* Sc$_2$Pd$_2$Au [C2/c]: ML-DFT (r2SCAN) bulk modulus B 122 GPa
* NaYMg2Cd2 [P63mc]: ML-DFT (r2SCAN) bulk modulus B 37.9 GPa